Machine-learning estimates, not calculations

- cubic AuZn(100) on a tetragonal Gd2BiO2(001) substrate: ML-estimated r²SCAN+rVV10 work of separation 2.51 J/m²
- P-6m2 WN(10-10) on Fm-3m Pd(111): ML-estimated r²SCAN+rVV10 work of separation 2.05 J/m²
- tetragonal Zr2Ni(110) on a tetragonal TaMoN(001) substrate: ML-estimated r²SCAN+rVV10 work of separation 2.84 J/m²
- hexagonal Nb2AlC(0001) on a cubic PrPt2(100) substrate: ML-estimated r²SCAN+rVV10 work of separation 3.95 J/m²
- I4/mcm CuAl2(211) on F-43m CdS(110): ML-estimated r²SCAN+rVV10 (remark: this method failed a lab check: work of separation) work of separation 1.01 J/m²
- cubic germanium telluride (100) on a monoclinic bismuth oxide (010) substrate: ML-estimated r²SCAN+rVV10 work of separation 0.34 J/m²
- cubic iron(II,III) oxide (110) on a hexagonal magnesium(0001) substrate: ML-estimated r²SCAN+rVV10 work of separation 1.51 J/m²
- cubic silver(100) on a hexagonal nickel antimonide (10-10) substrate: ML-estimated r²SCAN+rVV10 work of separation 1.4 J/m²
- Fm-3m Al(111) on R-3m KLaO2(0001): ML-estimated r²SCAN+rVV10 (remark: this method failed a lab check: work of separation) work of separation 0.33 J/m²
- cubic Ti3AlN(110) on a hexagonal dihafnium sulfide (0001) substrate: ML-estimated r²SCAN+rVV10 work of separation 4.03 J/m²
- cubic NdPt2(110) on a cubic zinc telluride (110) substrate: ML-estimated r²SCAN+rVV10 (remark: this method failed a lab check: work of separation) work of separation 1.36 J/m²
- orthorhombic BiTi8O7(010) on a monoclinic HgCdO2(11-1) substrate: ML-estimated r²SCAN+rVV10 (remark: this method failed a lab check: work of separation) work of separation 2.07 J/m²
- cubic PaIr3(100) on a rhombohedral PtCoO2(01-12) substrate: ML-estimated r²SCAN+rVV10 work of separation 3.29 J/m²
- iron(110)/dititanium nitride (110) interface: ML-estimated r²SCAN+rVV10 (remark: this method has passed no lab check, and failed one on pairs that react) work of separation 3.93 J/m²
- cubic BaNbO3(100) on an orthorhombic Cu3Al(021) substrate: ML-estimated r²SCAN+rVV10 work of separation 1.81 J/m²
- tetragonal Ca4As2O(001) on a cubic zinc diselenide (100) substrate: ML-estimated r²SCAN+rVV10 work of separation 1.57 J/m²
- cubic TmTl(100) on a hexagonal Y5Ge3(10-10) substrate: ML-estimated r²SCAN+rVV10 work of separation 2.42 J/m²
- orthorhombic divanadium carbide (110) on a cubic strontium zirconate (110) substrate: ML-estimated r²SCAN+rVV10 (remark: this method failed a lab check: work of separation) work of separation 2.38 J/m²
- C2/m NbTe2(20-1) on P-4m2 CdZnTe2(100) [zincblende (110)]: ML-estimated r²SCAN+rVV10 (remark: this method failed a lab check: work of separation) work of separation 0.24 J/m²
- rhombohedral antimony triiodide (0001) on a rhombohedral RbNdS2(0001) substrate: ML-estimated r²SCAN+rVV10 work of separation 0.28 J/m²
- Pnma Ni2Ge(100) on R-3m NaYS2(0001): ML-estimated r²SCAN+rVV10 (remark: this method failed a lab check: work of separation) work of separation 0.99 J/m²
- Pm-3m ThRh3(111) on P63/mmc PtSb(10-10): ML-estimated r²SCAN+rVV10 work of separation 2.51 J/m²
- hexagonal strontium(10-10) on an orthorhombic CsS(101) substrate: ML-estimated r²SCAN+rVV10 (remark: this method failed a lab check: work of separation) work of separation 1.8 J/m²
- hexagonal BaAg5(10-10) on an orthorhombic Sr3P4(110) substrate: ML-estimated r²SCAN+rVV10 (remark: this method failed a lab check: work of separation) work of separation 1.07 J/m²
- tetragonal V3B2(201) on a cubic silver(100) substrate: ML-estimated r²SCAN+rVV10 work of separation 2.73 J/m²
- cubic Pd13Te3(111) on a hexagonal Ta5N6(0001) substrate: ML-estimated r²SCAN+rVV10 work of separation 3.31 J/m²
- magnesium(0001)/Ti-terminated titanium tin carbide (0001) interface: ML-estimated r²SCAN+rVV10 (remark: this method has passed no lab check, and failed one on pairs that react) work of separation 2.56 J/m²
- Fm-3m Ag(111) on P63/mmc WSe2(0001): ML-estimated r²SCAN+rVV10 (remark: this method failed a lab check: work of separation) work of separation 0.7 J/m²
- Pm-3m BaNbO3(100) on Pm-3m Pd3Sn(100): ML-estimated r²SCAN+rVV10 work of separation 2.65 J/m²
- tetragonal Cu2ZnGeTe4(001) on a cubic silicon(100) substrate: ML-estimated r²SCAN+rVV10 work of separation 1.47 J/m²
- gold(001)/baddeleyite-type hafnium oxide (001) interface: ML-estimated r²SCAN+rVV10 (remark: this method failed a lab check: a work of adhesion's change between two substrates) work of separation 0.82 J/m²
- cubic PdCu3(110) on a hexagonal BaAg5(0001) substrate: ML-estimated r²SCAN+rVV10 work of separation 2.5 J/m²